# Approximate values from a learned model for possibly hypothetical materials (not calculations)

Formula & Space group & System & Theory & Remark & Result \\
\hline
Sc3CdHg3C8Se9 & P63/mmc & - & ML-r²SCAN, quasi-harmonic to first order & - & mean linear thermal expansion coefficient at 300 K from r2SCAN 11.3 ppm/°C \\
Zr2S & P63/mmc & (10-12) surface & ML-r²SCAN+rVV10 & - & work function φ 3.68 eV \\
K$_2$Cr(H$_2$P$_2$O$_7$)$_2$·2H$_2$O & P-1 & missing K atom (v$_{K}$) & ML-HSE & further charges may be stable & (0/-1) acceptor level above the valence band 0.78 eV \\
Pm-3m ScAl3(111) on Pnna BiNbO4(010) & - & - & ML-r²SCAN+rVV10 with HSE06 band edges & this method failed a lab check & electron injection barrier 1.27 eV \\
HgAl$_2$SiSb$_4$ & I-4 & - & ML-r²SCAN & - & predicted energy gap 0.81 eV \\
La$_5$Ir$_2$In & Immm & - & ML-r²SCAN & - & ω$_p$ 2.65 eV \\
a-SiO$_2$/a-HfO$_2$ (oxide layer: 75% V + 25% Ba) & - & - & ML-r²SCAN & a learned potential made the glass; this method failed a lab check; the HfO2 is largely crystalline & shift in threshold voltage -0.594 V \\
IrCuSb & P2$_1$/m & - & ML-r²SCAN & - & predicted energy gap 0.00 eV \\
Mg3FeInN4 & C2221 & - & ML-r²SCAN & - & predicted energy gap 1.04 eV \\
TaTi3Al2V2C3 & P1 & - & ML-r²SCAN & - & ΔE$_f$ -0.69 eV atom⁻¹ \\
Rb$_2$PbSe$_3$ & C2/m & Co atom occupying a Rb lattice site (Co$_{Rb}$) & an ML model of the study of a defect (r²SCAN, against HSE06's band edges) & further charges may be stable & ΔH$_f$ of the defect at E$_F$ = E$_{VBM}$ + E$_g$/2 in its most favorable growth limit 1.41 eV \\
crystalline Ta3AlN4 on amorphous ZrO2 & - & - & ML-r²SCAN & a learned potential made the glass; this method failed a lab check & eWF 3.93 eV \\